A fitted model's guesses for possibly hypothetical materials (not calculations).

Compound & Symmetry & Case & Functional & Remark & Result \\
\hline
NaMgGaH₆ & P321, trigonal & - & ML-r2SCAN & - & high-frequency relative permittivity 3.5 \\
amorphous Al46Si44La10 oxide & - & - & ML-HSE06 & a learned potential made the glass & predicted band gap (tail states included) 5.6 eV \\
α-chromium & - & isolated Si solute atom & ML-r2SCAN & - & solution enthalpy referenced to the pure solute element -0.5 eV \\
FeGeTe₃ & R-3, rhombohedral & - & ML-r²SCAN+rVV10 & - & shear modulus μ 16 GPa \\
Sr₃Ga₂As₄ & C2/c, monoclinic & - & ML-r2SCAN & - & incompressibility 46 GPa \\
Ca₂FeSi₅Rh & Imm2, orthorhombic & - & ML-r2SCAN & - & formation energy per atom -0.5 eV/atom \\
(110)-oriented UAu₄Ge₂ surface & Cmmm, orthorhombic & - & ML-r²SCAN+rVV10 & - & surface energy per unit area 1.2 J m⁻² \\
hexagonal AlN(10-10)/cubic CdF₂(111) junction, coincidence cell 3 & - & - & ML-r²SCAN+rVV10 & this method failed a lab check & ideal work of separation 2.1 J m⁻² \\
a-Mg₀.₉Ti₀.₁O₀.₈₉₉N₀.₁₃₄ & - & - & ML-r²SCAN+rVV10 & a learned potential made the glass & Young's modulus E 123 GPa \\
zinc selenide (ZnSe) & F-43m, cubic & Br_Se & ML-r²SCAN with HSE06 band edges & further charges may be stable & (0/-) thermodynamic transition level above the valence band edge 2.6 eV \\
PbSn in contact with amorphous ZrO₂, with 2 O/nm² at the interface & - & - & ML-r2SCAN & a learned potential made the glass & unrelaxed work of adhesion 1.7 J m⁻² \\
Er-124 (Ba₂ErCu₄O₈) & - & - & ML-r2SCAN & - & formation energy per atom -1.9 eV/atom \\
Sc₄Te₃Si & Pmm2, orthorhombic & - & ML-r2SCAN & - & Drude plasma frequency 2.8 eV \\
Ag(001)/PbF₂(111) (fluorite type) & - & - & ML-r²SCAN+rVV10 with HSE06 band edges & - & φBn 2.1 eV \\
(010)-oriented Hg₆Ti₂O₇ surface & C2/m, monoclinic & - & ML-r2SCAN & - & valence band maximum below the vacuum level 6.0 eV \\
SrTiO3/KTa0.75Nb0.25O3 on Ba0.5Sr0.5TiO3(001) & - & - & an ML model of a dielectric-dependent hybrid + spin-orbit coupling & this method failed a lab check & conduction-band offset (second layer minus the first layer) -0.3 eV \\
Pmc21 AlGaN2(100) [wurtzite (11-20)] on I-42m Cu2ZnSiTe4(001) & - & - & ML-r²SCAN+rVV10 with HSE06 band edges & - & valence-band offset (film minus the substrate) -1.6 eV \\
CoAl/diamond(100) Schottky junction & - & - & ML-r²SCAN with HSE06 band edges & this method failed a lab check & φBn 4.3 eV \\
amorphous 73CaO·27HfO₂ & - & - & ML-r2SCAN & a learned potential made the glass & dielectric constant κ (static) 15 \\
Li2BeSiO4 & I-4 & (110) surface, from the bulk band edges & ML-HSE06 & - & valence band maximum below the vacuum level 8.4 eV \\
Ag₃BiO₃ & R3c, rhombohedral & - & ML-r2SCAN & - & direction-averaged coefficient of linear thermal expansion (CLTE) at 300 K 10 ppm/°C \\
Gd₂Si₃O₉ & P6₃/mcm, hexagonal & neutral Vac_O, O-rich growth conditions & ML-HSE06 & - & formation energy 5.7 eV \\
amorphous SiO2/HfO2 with an oxide layer of 75% Gd and 25% Eu & - & - & ML-r2SCAN & a learned potential made the glass; this method failed a lab check; the HfO2 is largely crystalline & Vth change -0.45 V \\
LaCoAl₅ & P4/mmm, tetragonal & - & ML-r2SCAN & - & predicted band gap Eg 0.0 eV \\